Within ML-r2SCAN+rVV10, graţianite (Bi2MnS4) (T = 300 K) is found to have a tunnelling percent of conductivity of 19.
Within ML-r²SCAN, Ca2Sn (space group Pnma) (at 300 K) is found to have a tunnelling percent of conductivity of 9.
Within ML-r²SCAN, AlO6Rb3Sc2 (space group P1) (T = 300 K) is found to have a tunnelling percent of conductivity of 22.
CaCu2O3 (space group Cmmm) (T = 300 K) was studied in ML-r²SCAN, where its tunnelling percent of conductivity equals 6.
AlGeLiO4 (space group Pbca) (T = 300 K) was studied in ML-r²SCAN, where its tunnelling percent of conductivity equals 11.
Within ML-r2SCAN+rVV10, CaCdS4Si (space group Ama2) (T = 300 K) is found to have a tunnelling percent of conductivity of 19.
Gd3LaS6 (space group P21/m) (T = 300 K) was studied in ML-r²SCAN, where its tunnelling percent of conductivity equals 7.
Within ML-r²SCAN, HfO4Sr2 (space group Pbca) (T = 300 K) is found to have a tunnelling percent of conductivity of 16.
Within ML-r²SCAN, BaLa2S4 (space group Fd-3m) (T = 300 K) is found to have a tunnelling percent of conductivity of 6.
AsBrTe (space group P3m1) (T = 300 K) was studied in ML-r2SCAN+rVV10, where its tunnelling percent of conductivity equals 4.
Within ML-r²SCAN, Mg4S16Sc7Y (space group Cmc21) (T = 300 K) is found to have a tunnelling percent of conductivity of 15.
Rb2PdS2 (space group Immm) (at 300 K) was studied in ML-r2SCAN+rVV10, where its tunnelling percent of conductivity equals 3.
CoO6TaTe (space group P-31c) (T = 300 K) was studied in ML-r2SCAN+U, where its tunnelling percent of conductivity equals 9.
Within ML-r²SCAN, Ca3MoO6 (space group R3) (T = 300 K) is found to have a tunnelling percent of conductivity of 8.
AsCa4NTe (space group Cmcm) (T = 300 K) was studied in ML-r2SCAN+rVV10, where its tunnelling percent of conductivity equals 11.
Br6CaNi2 (space group P-31m) (T = 300 K) was studied in ML-r2SCAN+U, where its tunnelling percent of conductivity equals 4.
Within ML-r²SCAN, CuLiS4Tl2 (space group P63) (T = 300 K) is found to have a tunnelling percent of conductivity of 5.
Cu2CaSiTe4 (space group I-42m) (at 300 K) was studied in ML-r2SCAN+rVV10, where its tunnelling percent of conductivity equals 9.
Within ML-r²SCAN, Mg2O9S3Si2Sm4 (space group Pbcm) (T = 300 K) is found to have a tunnelling percent of conductivity of 18.
Nb2O5 (niobia) (space group C2/m) (T = 300 K) was studied in ML-r²SCAN, where its tunnelling percent of conductivity equals 6.
BaNiO12P4 (space group P31) (T = 300 K) was studied in ML-r2SCAN+U, where its tunnelling percent of conductivity equals 15.
AlLa3MnS7 (space group P63) (T = 300 K) was studied in ML-r²SCAN, where its tunnelling percent of conductivity equals 13.
Within ML-r²SCAN, O3PdZn (space group R3c) (T = 300 K) is found to have a tunnelling percent of conductivity of 2.
Within ML-r²SCAN, AgAsS4Zn (space group I-4) (T = 300 K) is found to have a tunnelling percent of conductivity of 7.